# Machine-learning estimates for possibly hypothetical materials (not calculations)

With ML-HSE06, we obtain for a neutral O monovacancy (VO) in AsBGeO8Th [P31] (O-rich) an E_form of 2.3 eV.
Calculations on a neutral In monovacancy (VIn) in AlInSb2 [P-4m2] (In-rich) with ML-r2SCAN yield an E_form of 2.9 eV.
With ML-r2SCAN, we obtain for a neutral F monovacancy (VF) in F2NiO3W [P21/m] (F-rich) an E_form of 5.1 eV.
With ML-r2SCAN, we obtain for a neutral P vacancy in BaZnPBr [P4/nmm] (P-rich) an E_form of 2.2 eV.
With ML-r2SCAN, we obtain for a neutral O monovacancy (VO) in O2PdRb2 [Cmc21] (O-rich) an E_form of 3.2 eV.
With ML-r2SCAN, we obtain for a neutral Ge vacancy in Ca15Zn4GeO20 [P1] (Ge-rich) an E_form of 0.9 eV.
Calculations on a neutral Se monovacancy (VSe) in AsHoSeZn [P4/nmm] (Se-rich) with ML-r2SCAN yield an E_form of 4.2 eV.
With ML-r2SCAN, we obtain for a neutral Ra monovacancy (VRa) in O2Ra [I4/mmm] (Ra-rich) an E_form of 7.0 eV.
With ML-r2SCAN, we obtain for a neutral Sb monovacancy (VSb) in Be13Sb [Fm-3c] (Sb-rich) an E_form of 2.2 eV.
With ML-r2SCAN, we obtain for a neutral Sr monovacancy (VSr) in AgIrSr3 [C2/m] (Sr-rich) an E_form of 1.6 eV.
Calculations on a neutral W monovacancy (VW) in OSW [P-6m2] (W-rich) with ML-r2SCAN+rVV10 yield an E_form of 5.6 eV.
Calculations on a neutral U vacancy in K2UPuO6 [Fm-3m] (U-rich) with ML-r2SCAN yield an E_form of 14.3 eV.
Calculations on a neutral O monovacancy (VO) in Al8BaLa5O24Th2 [P-4m2] (O-rich) with ML-r2SCAN yield an E_form of 6.7 eV.
Calculations on a neutral Mn vacancy in PtMnAl [Imma] (Mn-rich) with ML-r2SCAN yield an E_form of 1.3 eV.
With ML-r2SCAN, we obtain for a neutral S monovacancy (VS) in Mg2S3SeZn2 [P-4m2] (S-rich) an E_form of 4.3 eV.
Calculations on a neutral O monovacancy (VO) in La3Mn2O12Ru2Sr [P1] (O-rich) with ML-r2SCAN yield an E_form of 4.1 eV.
Calculations on a neutral N monovacancy (VN) in Co3FeMo6N2 [Pmm2] (N-rich) with ML-r2SCAN yield an E_form of 1.9 eV.
Calculations on a neutral N monovacancy (VN) in Hf2N3Na [C2/m] (N-rich) with ML-r2SCAN yield an E_form of 3.9 eV.
Calculations on a neutral Se vacancy in TbCeSe3 [R3m] (Se-rich) with ML-r2SCAN+D4 yield an E_form of 4.4 eV.
With ML-r2SCAN, we obtain for a neutral Sc vacancy in Sc8Ni6Bi3SbPd2 [P-6m2] (Sc-rich) an E_form of 2.3 eV.
Calculations on a neutral Cl monovacancy (VCl) in C10H12Cl2CrN4O2 [P-1] (Cl-rich) with ML-r2SCAN+rVV10 yield an E_form of 3.0 eV.
Calculations on a neutral N monovacancy (VN) in Ca3Hf2N6Pu [C2/m] (N-rich) with ML-r2SCAN yield an E_form of 2.6 eV.
With ML-r2SCAN, we obtain for a neutral Ti monovacancy (VTi) in CSe3Ti3 [P21/m] (Ti-rich) an E_form of 4.0 eV.
With ML-r2SCAN+rVV10, we obtain for a neutral S monovacancy (VS) in As2Ba4S [I-42d] (S-rich) an E_form of 5.1 eV.
Calculations on a neutral vanadium monovacancy (v_V) in InO2V [R-3m] (V-rich) with ML-r2SCAN+rVV10 yield an E_form of 3.6 eV.
With ML-r2SCAN, we obtain for a neutral Bi monovacancy (VBi) in Bi2Se3 [R-3m] (Bi-rich) an E_form of 2.7 eV.
Calculations on a neutral Te monovacancy (VTe) in CdFe2Te4 [Pmn21] (Te-rich) with ML-HSE06+D3 yield an E_form of 2.1 eV.
Calculations on a neutral Si monovacancy (VSi) in Mn2S4Si [Pnma] (Si-rich) with ML-r2SCAN+rVV10 yield an E_form of 3.9 eV.
With ML-r2SCAN, we obtain for a neutral Au vacancy in SrLaAu4 [Immm] (Au-rich) an E_form of 1.0 eV.
Calculations on a neutral Te monovacancy (VTe) in Ga2TeY4 [I-42d] (Te-rich) with ML-r2SCAN yield an E_form of 4.4 eV.
Calculations on a neutral Cl vacancy in Sr4SbS2Cl [I4/mmm] (Cl-rich) with ML-r2SCAN+rVV10 yield an E_form of 4.8 eV.
Calculations on a neutral Ni vacancy in GaNi5P [P4/mmm] (Ni-rich) with ML-r2SCAN yield an E_form of 1.1 eV.